Estimates, from a fitted model

For each compound: ML-estimated coefficient of linear thermal expansion [10⁻⁶/K]; ML-estimated volume modulus [gigapascals]; ML-estimated ΔH_f [eV/atom]; ML-estimated atomic volume [Å³ per atom]
Mo<sub>0.25</sub>Cu<sub>0.75</sub>, 12, 167, 0.16, 12.78
Sr<sub>4</sub>Zr<sub>3</sub>O<sub>10</sub>, 9, 142, -3.59, 14.41
trigonal Te<sub>0.2</sub>Se<sub>0.8</sub> (P3<sub>1</sub>21), 28, 17.4, -0.02, 27.6
Cu<sub>2</sub>SiO<sub>4</sub>, 9, 96, -1.79, 10.56
Mn3Fe2CoB6O16, 7.4, 147, -2.27, 9.73
AlSiSn<sub>6</sub>N<sub>4</sub>, 10, 84, -0.19, 18.48
ZrCuSi, 10, 141, -0.71, 15.62
Mn<sub>2</sub>Os<sub>2</sub>O<sub>7</sub>, 6.0, 174, -1.49, 11.11
Na<sub>5</sub>GaS<sub>4</sub>, 27, 31.1, -1.26, 22.2
Ba<sub>0.14</sub>Sr<sub>0.86</sub>MoO<sub>4</sub>, 13, 67, -2.68, 14.82
Ba2La0.99Y0.01NbO6, 7.8, 124, -3.33, 15.95
Hf<sub>0.98</sub>Zr<sub>0.02</sub>C, 7.2, 242, -1.09, 12.78
Hf3GeS8 (Pbcn), 9, 65, -1.39, 21.0
Yb(BSe2)3 (C2), 14, 32.4, -0.66, 21.4
H2Se2, 28, 9.1, -0.03, 18.27
Sm<sub>2</sub>PdO<sub>4</sub>, 10, 147, -2.89, 13.75
NdFeSeO6, 7.3, 130, -2.00, 12.57
RhSi<sub>2</sub>, 9, 183, -0.50, 14.69
Hf<sub>5</sub>SiO<sub>2</sub>, 9, 185, -1.75, 15.58
cubic ordered Rb<sub>0.15</sub>Cs<sub>0.85</sub> (Fd-3m), 60, 2.20, -0.08, 107.7
orthorhombic GaP<sub>4</sub> (Aea2), 8, 58, -0.24, 19.12
Ti(WO4)2 (P213), -8, 82, -2.47, 16.60
RhN<sub>0.094</sub>C<sub>0.846</sub>, 9, 241, 0.11, 10.97
Ca<sub>4</sub>YbGd<sub>2</sub>B<sub>9</sub>O<sub>22</sub>, 7.6, 121, -3.22, 10.86
Fe<sub>2</sub>N<sub>0.65</sub>C<sub>0.216</sub>Si<sub>0.054</sub>, 17, 187, -0.07, 9.93
K<sub>10</sub>Si<sub>2</sub>O<sub>9</sub>, 24, 40.3, -2.21, 18.17
Ti<sub>2</sub>AlC<sub>0.67</sub>N<sub>0.33</sub>, 8, 151, -0.89, 13.55
CaPd3O6, 10, 172, -1.12, 11.42
Cs<sub>3</sub>Na<sub>2</sub>MnCl<sub>7</sub>, 33, 20.6, -2.12, 30.0
Gd2MgMnNi2O8, 10, 164, -2.62, 11.01
La2MoPbO6, 10, 101, -2.73, 15.05
PdNi<sub>2</sub>O<sub>3</sub>, 9, 177, -1.08, 9.96